Surrogate-model predictions

| Formula | Theory | Remark | Ideal work of separation [J m-2] |
|---|---|---|---|
| AuSn₄ (010)/LaSb (100) | ML-r2SCAN+rVV10 | - | 0.97 |
| α-W (110)/Cu₃TaSe₄ (100) | ML-r2SCAN+rVV10 | this method failed a lab check: work of separation | 1.64 |
| RbLaO₂ (10-14)/MgSc₂S₄ (100) | ML-r2SCAN+rVV10 | - | 1.09 |
| AuSn (0001)/HgPo (100) | ML-r2SCAN+rVV10 | - | 1.45 |
| LiYF₄ (112) covered by Ru (0001) | ML-r2SCAN+rVV10 | this method failed a lab check: a work of adhesion's change between two substrates | 0.63 |
| Tm (10-11)/TaS₂ (0001) | ML-r2SCAN+rVV10 | - | 3.28 |
| AgInS₂ (110)/InP (110) | ML-r2SCAN+rVV10 | - | 1.35 |
| LaCuO₂ (11-20)/triclinic HfZrO₄ (110) [baddeleyite (110)] | ML-r2SCAN+rVV10 | - | 1.58 |
| NiS (11-20)/WC (10-11) | ML-r2SCAN+rVV10 | - | 3.15 |
| Ba₂TiO₄ (10-1)/Ca₂Nb₂O₇ (110) | ML-r2SCAN+rVV10 | - | 1.13 |
| Fm-3m NbC(100) on Pnma SrCO3(101) | ML-r2SCAN+rVV10 | this method failed a lab check: work of separation | 0.62 |
| NbP (001)/LaNbO₄ (110) | ML-r2SCAN+rVV10 | this method failed a lab check: work of separation | 1.59 |
| Ti (10-10)/LuMg (111) | ML-r2SCAN+rVV10 | - | 3.14 |
| Ti₂C (111)/rhombohedral MoS₂ (0001) | ML-r2SCAN+rVV10 | this method failed a lab check: work of separation | 3.37 |
| BaSe₃ (100)/hexagonal BN (0001) | ML-r2SCAN+rVV10 | - | 0.23 |
| Cmcm CaAg(010) on P63/mmc MnTe(10-12) | ML-r2SCAN+rVV10 | this method failed a lab check: work of separation | 1.32 |
| Pm-3n Nb3Te(111) on P-3m1 Tm2O2S(0001) | ML-r2SCAN+rVV10 | this method failed a lab check: work of separation | 2.28 |
| Ti₆Ge₅ (110)/Sr₂NI (10-14) | ML-r2SCAN+rVV10 | this method failed a lab check: work of separation | 1.49 |
| Hf₅Te₄ (100)/LiB₃O₅ (100) | ML-r2SCAN+rVV10 | this method failed a lab check: work of separation | 0.9 |
| C2/c Li3TaO4(001) on Fm-3m PbSe(100) | ML-r2SCAN+rVV10 | - | 0.58 |
| Mo (110)/BaO₂H₂ (001) | ML-r2SCAN+rVV10 | this method failed a lab check: work of separation | 0.93 |
| tetragonal zirconia-type ZrO₂ (001) covered by Ti (0001) | ML-r2SCAN+rVV10 | this method failed a lab check: a work of adhesion's change between two substrates | 3.42 |
| PdCu₃ (111)/BeO (0001)A | ML-r2SCAN+rVV10 | this method failed a lab check: work of separation | 1.76 |
| LaCu₂ (10-11)/CoSn₂ (100) | ML-r2SCAN+rVV10 | - | 1.98 |
| SrZn₂P₂ (10-11)/NaCl (100) | ML-r2SCAN+rVV10 | - | 0.46 |
| Cu₂WS₄ (001)/InF₃ (10-14) | ML-r2SCAN+rVV10 | - | 0.37 |
| F-43m YNiBi(100) on P212121 BeO2H2(001) | ML-r2SCAN+rVV10 | - | 0.94 |
| tetragonal YSi₂ (001)/AlInAs₂ (100) [zincblende (110)] | ML-r2SCAN+rVV10 | this method failed a lab check: work of separation | 1.07 |
| LiI (100)/NiO (100) | ML-r2SCAN+rVV10 | - | 0.5 |
| ScRh₃ (110)/CoSn₂ (100) | ML-r2SCAN+rVV10 | - | 3.3 |
| WC (11-20)/MoC (10-10) | ML-r2SCAN+rVV10 | - | 5.26 |
| CoSn₂ (110)/CaTe (100) | ML-r2SCAN+rVV10 | this method failed a lab check: work of separation | 0.59 |